{"compound": "rubidium sulfide Rb2S2", "space_group": "P-62m, #189", "system": "N_{S}, growth conditions giving the lowest defect formation energy", "method": "ML-r²SCAN+rVV10 with HSE06 band edges", "remark": "further charges may be stable", "E_f(q = 0, EF = E_VBM) [eV]": 3.53}
{"compound": "Rh-Sm-Sn compound Rh2SmSn", "space_group": "I4/mmm, #139", "method": "ML-DFT-r2SCAN", "interband imaginary permittivity ε″ at 0.75 eV": 18.0}
{"compound": "ordered KBa0.25Ca0.75H6Ru", "space_group": "F-43m, #216", "method": "ML-r²SCAN shifted to the HSE06 gap", "long-wavelength refractive index": 1.99}
{"compound": "ScRhSb2", "space_group": "P-3m1", "method": "ML-DFT-r2SCAN", "resistivity–mean free path product along the best axis [×10⁻¹⁶ Ω m²]": 20.0}
{"compound": "InP/MgSe0.3125Te0.6875 on GaAs(110)", "method": "ML-HSE06 + SOC", "estimated band gap Eg of InP [eV]": 1.42}
{"compound": "KBr2", "space_group": "C2/m", "method": "ML-r²SCAN+rVV10 shifted to the HSE06 gap", "optical constant n at 589 nm": 2.12}
{"compound": "La4Cr6GaCu12As11", "space_group": "P-6m2, #187", "method": "ML-DFT-r2SCAN", "energy width ΔE of the hyperbolic window [eV]": 0.000}
{"compound": "ScCAu2Al2", "space_group": "P-3m1", "method": "ML-DFT-r2SCAN", "absorptive part ε2 of the interband dielectric function averaged from 800 to 2500 nm": 24.9}